compound & space group & functional & static permittivity \\
\hline
SbCrAsO6 & C2 & ML-r²SCAN+U and HSE06 & 14.1 \\
PtKRbSe$_2$ & Imm2 & ML-r²SCAN+rVV10 and PBEsol & 9.7 \\
Sb$_3$SiSe$_6$ & R3 & ML-HSE06+D3 & 27.6 \\
TbH$_3$Ca$_3$O$_6$ & R3m & ML-r²SCAN & 12.2 \\
C$_3$H$_{10}$N$_{10}$O$_2$ & P$\bar{1}$ & ML-r²SCAN & 4.36 \\
WMgYLiN$_4$ & Pna2$_1$ & ML-r²SCAN & 10.8 \\
C$_{11}$H$_{10}$O$_2$ & P2$_1$ & ML-r²SCAN+D4 & 3.87 \\
InAs$_3$O$_9$ & P$\bar{1}$ & ML-r²SCAN & 7.0 \\
C$_{10}$H$_{10}$N$_6$O & C2/c & ML-r²SCAN & 4.04 \\
NbMnP$_2$O$_6$ & P$\bar{6}$c2 & ML-r²SCAN+U and HSE06 & 9.1 \\
ScSbTe & P2$_1$3 & ML-r²SCAN & 29.6 \\
K5AmMo4O16 & P2/m & ML-r²SCAN & 8.6 \\
C$_{12}$H$_{13}$NO$_4$S & P$\bar{1}$ & ML-r²SCAN and r²SCAN+rVV10 & 3.90 \\
Ta$_2$ScLuO$_8$ & P2 & ML-r²SCANh & 20.7 \\
La$_2$GeS$_5$ & P2$_1$/c & ML-r²SCAN & 15.9 \\
Rb$_2$TmH$_3$Pd$_3$ & R3 & ML-r²SCAN & 12.1 \\